Surrogate-model predictions

{"formula": "4H-SiC", "sg": "P63mc", "case": "Li-P pair (Li_{i}–P_{Si})", "xc": "surrogate HSE06 hybrid DFT", "remark": "shallow levels aren't counted", "transition level (+2/0) below Ec [eV]": 0.74}
{"formula": "monoclinic ZrO2", "sg": "P21/c", "case": "Ta on Zr's site next to interstitial Co", "xc": "ML-predicted HSE06 hybrid DFT", "association energy for Fermi level at the host's own trapped hole's level (> 0 is attractive) [eV]": -0.41}
{"formula": "monoclinic Ga2O3", "case": "Ge-B pair (GeGa–BGa)", "xc": "ML-HSE06 hybrid DFT", "association energy for B_{Ga}^{+1} + Ge_{Ga}^{+1} -> (B_{Ga}–Ge_{Ga})^{+2} (> 0 is attractive) [eV]": -0.22}
{"formula": "Ge", "case": "O-Cl pair (O_{i}–Cl_{i})", "xc": "ML-predicted HSE06 hybrid DFT", "association energy for Cl_{i}^{+1} + O_{i}^{0} -> (Cl_{i}–O_{i})^{+1} (> 0 is attractive) [eV]": 0.62}
{"formula": "tetragonal SrTiO3", "sg": "I4/mcm", "case": "Cd-Al pair (CdTi–AlTi)", "xc": "surrogate HSE06 hybrid DFT", "remark": "shallow levels aren't counted", "transition level (-1/-3) above Ev [eV]": 0.95}
{"formula": "wurtzite GaN", "sg": "P63mc", "case": "Ba on Ga's site next to Cu on Ga's site", "xc": "surrogate HSE06 hybrid DFT", "association energy for Ba_{Ga}^{0} + Cu_{Ga}^{-1} -> (Ba_{Ga}–Cu_{Ga})^{-1} (> 0 is attractive) [eV]": 0.76}
{"formula": "cubic yttrium(III) oxide", "case": "Y-site Mg adjacent to Y-site Mn", "xc": "surrogate HSE06 hybrid DFT", "remark": "shallow levels aren't counted", "triple acceptor level (-2/-3) above Ev [eV]": 5.5}
{"formula": "o-HfO2", "sg": "Pca21", "case": "Ta-Be pair (TaHf–BeHf)", "xc": "estimated HSE06 hybrid DFT", "association energy for Be_{Hf}^{-2} + Ta_{Hf}^{-5} -> (Be_{Hf}–Ta_{Hf})^{-7} (> 0 is attractive) [eV]": -1}
{"formula": "2H-MoS2", "sg": "P63/mmc", "case": "H-F pair (H_{i}–F_{i})", "xc": "ML-predicted HSE06 hybrid DFT", "association energy for neutral pair from neutral constituents (> 0 is attractive) [eV]": 1.89}
{"formula": "diamond-cubic C", "case": "vacancy-mediated O diffusion on the C sublattice, -1 charge state", "xc": "surrogate HSE06 hybrid DFT", "migration barrier [eV]": 5.62}
{"formula": "InGaZnO4", "sg": "P2/m", "case": "K-O pair (K_{i}–O_{Ga}), an ordered alloy", "xc": "ML-estimated HSE06 hybrid DFT", "association energy for O_{Ga}^{0} + K_{i}^{+1} -> (O_{Ga}–K_{i})^{+1} (> 0 is attractive) [eV]": 0.87}
{"formula": "θ-Al2O3", "case": "Ru_{i} migration, +2 charge state", "xc": "ML-r2SCAN meta-GGA", "migration barrier [eV]": 1.25}